Output of a DFT surrogate for possibly hypothetical materials:

We ran ML-r2SCAN with HSE06 band edges on a nitrogen atom occupying a sulfur lattice site in YCuS₂ [Pnma] (in the growth that favours it most) (remark: further charges may be stable) and found that its formation energy for EF in the middle of the band gap is 1.9 eV.
When O vacancy in Nd2Ti2O5S2 [I4/mmm] (in the growth that favours it most) is calculated with ML-r2SCAN with HSE06 band edges (remark: further charges may be stable), the formation energy for EF in the middle of the band gap is 0.1 eV.
When a carbon atom occupying an oxygen lattice site in ordered Zr₀.₅Ti₀.₅O₂ [I4₁md] (in the growth that favours it most) is calculated with ML-r2SCAN with HSE06 band edges (remark: further charges may be stable), the formation energy for EF in the middle of the band gap is 2.2 eV.
We ran ML-r2SCAN with HSE06 band edges on Si on Al's site in InAlO3 [P63/mmc] (in the growth that favours it most) (remark: further charges may be stable) and found that its formation energy for EF in the middle of the band gap is 0.0 eV.
We ran ML-r2SCAN with HSE06 band edges on interstitial hydrogen in Sr₂P₆O₁₇ [P2₁] (in the growth that favours it most) (remark: further charges may be stable) and found that its formation energy for EF in the middle of the band gap is 1.3 eV.
We ran an ML model of the study of a defect (r2SCAN, against HSE06's band edges, with one trapped carrier's self-interaction removed) on a boron atom occupying a silicon lattice site in CsInSi₂O₆ [C2/c] (remark: further charges may be stable) and found that its defect formation energy at mid-gap under the most favorable growth conditions is 1.0 eV.
When interstitial copper in X1-Lu₂SiO₅ is calculated with an ML model of the study of a defect (r2SCAN, against HSE06's band edges) (remark: further charges may be stable), the defect formation energy at mid-gap under the most favorable growth conditions is 2.7 eV.
When interstitial tin in TiO₂ [C2/c] is calculated with an ML model of the study of a defect (r2SCAN, against HSE06's band edges) (remark: further charges may be stable), the defect formation energy at mid-gap under the most favorable growth conditions is 0.0 eV.
When C on As's site in AgSnAsTe3 [P21/m] is calculated with an ML model of the study of a defect (r2SCAN+rVV10, against HSE06's band edges) (remark: further charges may be stable), the defect formation energy at mid-gap under the most favorable growth conditions is 2.6 eV.
When a mercury atom occupying a thallium lattice site in Tl₃GeTe₃ [P1̄] (in the growth that favours it most) is calculated with ML-r2SCAN with HSE06 band edges (remark: further charges may be stable), the formation energy for EF in the middle of the band gap is 0.6 eV.
We ran ML-r2SCAN with HSE06 band edges on S on Se's site in Li2SrCr2Se5 [P1] (in the growth that favours it most) (remark: further charges may be stable) and found that its formation energy for EF in the middle of the band gap is 0.1 eV.
We ran ML-r2SCAN+rVV10 with HSE06 band edges on a vacant bismuth site in Zr₂Ni₂InBi [I4̄2d] (in the growth that favours it most) (remark: further charges may be stable) and found that its formation energy for EF in the middle of the band gap is 3.9 eV.
When a barium atom occupying an erbium lattice site in Er₂MgSe₄ spinel (in the growth that favours it most) is calculated with ML-r2SCAN+rVV10 with HSE06 band edges (remark: further charges may be stable), the formation energy for EF in the middle of the band gap is 1.5 eV.
We ran an ML model of the study of a defect (r2SCAN+rVV10, against HSE06's band edges) on interstitial H in MgSnAsP [I212121] (remark: further charges may be stable) and found that its defect formation energy at mid-gap under the most favorable growth conditions is 1.4 eV.
When a beryllium atom occupying a bismuth lattice site in TlBiGeSe₃ [P2₁/m] (in the growth that favours it most) is calculated with ML-r2SCAN with HSE06 band edges (remark: further charges may be stable), the formation energy for EF in the middle of the band gap is 0.7 eV.
When interstitial nickel in Ba₃P₂Se₈ [P2₁/c] (in the growth that favours it most) is calculated with ML-r2SCAN+rVV10 with HSE06 band edges (remark: further charges may be stable), the formation energy for EF in the middle of the band gap is 1.3 eV.
When rubidium on the sodium site in RbNa₂BO₃ [Pmmn] (in the growth that favours it most) is calculated with ML-r2SCAN with HSE06 band edges (remark: further charges may be stable), the formation energy for EF in the middle of the band gap is 0.9 eV.
When interstitial C in La3Na3Bi4 [I-43d] is calculated with an ML model of the study of a defect (r2SCAN+rVV10, against HSE06's band edges) (remark: further charges may be stable), the defect formation energy at mid-gap under the most favorable growth conditions is 3.1 eV.
We ran an ML model of the study of a defect (r2SCAN, against HSE06's band edges) on interstitial hydrogen in columbite-type CdV₂O₆ (remark: further charges may be stable) and found that its defect formation energy at mid-gap under the most favorable growth conditions is -0.4 eV.
We ran ML-r2SCAN with HSE06 band edges on a gadolinium atom occupying an indium lattice site in Sr₂InNbO₆ [P2₁/c] (in the growth that favours it most) (remark: further charges may be stable) and found that its formation energy for EF in the middle of the band gap is 0.0 eV.
We ran ML-r2SCAN with HSE06 band edges on Li on Cd's site in CdZn4Se4S [Imm2] (in the growth that favours it most) (remark: further charges may be stable) and found that its formation energy for EF in the middle of the band gap is -0.1 eV.
When interstitial Tl in Pt31IrS32 [Immm] is calculated with an ML model of the study of a defect (r2SCAN, against HSE06's band edges) (remark: further charges may be stable), the defect formation energy at mid-gap under the most favorable growth conditions is 2.1 eV.
When a fluorine atom occupying an oxygen lattice site in SrLa₂O₄ [P6₃] (in the growth that favours it most) is calculated with ML-r2SCAN with HSE06 band edges (remark: further charges may be stable), the formation energy for EF in the middle of the band gap is -1.3 eV.
We ran ML-r2SCAN+rVV10 with HSE06 band edges on a fluorine atom occupying a sulfur lattice site in CuAu₃₁S₁₆ [R3̄m] (in the growth that favours it most) (remark: further charges may be stable) and found that its formation energy for EF in the middle of the band gap is 1.7 eV.